Rough figures, taken from calculations and perturbed at random

approximate hybrid DFT (HSE06) gives sulfur incorporated on the nitrogen sublattice neighboring interstitial nitrogen (S_N–N_i) in wurtzite GaN a binding energy (positive if they attract) (between neutral defects) of 1.31 eV.
approximate hybrid DFT (HSE06) predicts that Ba on Hf's site next to W on Hf's site in monoclinic HfO2 (P21/c) (remark: the host may rearrange around Ba_Hf(0)) has a binding energy (positive if they attract) (between neutral defects) of 4.99 eV.
approximate hybrid DFT (HSE06) gives chlorine incorporated on the oxygen sublattice neighboring chlorine incorporated on the oxygen sublattice (Cl_O–Cl_O) in alpha-Al2O3 a transition level below conduction band (+2/0) of 1.16 eV.
approximate hybrid DFT (HSE06) predicts that indium incorporated on the tin sublattice neighboring a tin monovacancy (In_Sn–V_Sn) in alpha-SnO (P4/nmm, No. 129) has a binding energy (positive if they attract) (Fermi level at the conduction band's bottom) of -0.06 eV.